A fitted model's guesses for possibly hypothetical materials (not simulated directly):

Within ML-r²SCAN, intermetallic La₈PtIn₂ (#12) is found to have an interband ε2 (3 eV) of 10.2.
intermetallic Y₇NiPd₂Ru₆ (#11) was studied in ML-r²SCAN, where its elastic constant (C13) equals 85 GPa.
Within ML-r²SCAN, MnGe₃AsPt₂ (#2) is found to have a resistivity times mean free path of 27.9 ×10⁻¹⁶ Ω m².
intermetallic NiY₃Pt₄ (#139) was studied in ML-r²SCAN, where its Debye temperature equals 229 K.
Cs2RbSbBr6 (P21/c) was studied in ML-r2SCAN+rVV10 shifted to the HSE06 gap, where its birefringence at 589 nm equals 0.0099.
Within ML-r²SCAN, Ca₄Mg₄Ni₁₅Ge₁₅ (calcium magnesium nickel germanide) (#166) is found to have a resistivity times mean free path along best axis of 14.0 ×10⁻¹⁶ Ω m².
Within ML-r²SCAN, Zr6RhGa (R-3) is found to have a reflectance (450 nm) of 56.6 %.
intermetallic SrPdZn₃ (#63) was studied in ML-r²SCAN, where its mean interband ε2 from 800 to 2500 nm equals 46.6.
KCu₂Cl₅ (potassium copper chloride) (#15) was studied in ML-r2SCAN+rVV10 shifted to the HSE06 gap, where its efficiency of an ideal solar cell 0.5 μm thick by direct absorption equals 9.5 %.
Within ML-r²SCAN, intermetallic Y₃Mg₄Pd₄ (#71) is found to have a highest plasma frequency of 4.28 eV.
Cu2NAu5 (P4/nmm) was studied in ML-r²SCAN, where its size of the spin polarisation at Fermi level equals 1.6 %.
Within ML-r²SCAN, Ba2MnZnN (P4/mmm) is found to have a resistivity times mean free path of 30.5 ×10⁻¹⁶ Ω m².
Eu₂CuS₃ (europium copper sulfide) (#62) was studied in ML-r2SCAN+rVV10, where its states at the Fermi level equals 1.14 per eV per atom.
Within ML-r2SCAN+rVV10 shifted to the HSE06 gap, C10H10BrCrNO3 (P-1) is found to have a refractive index at long wavelengths of 1.84.
Ca₁₀Y₄N₃ (calcium yttrium nitride) (#139) was studied in ML-r2SCAN+rVV10, where its reflectance (650 nm) equals 49.7 %.
Vanadium replacing Cd in Cd₂ZnTe₂Se (#36) (in the growth that favours it most) was studied in ML-r2SCAN+rVV10 with HSE06 band edges (remark: further charges may be stable), where its formation energy with Fermi level at valence band top (charge -1) equals 3.52 eV.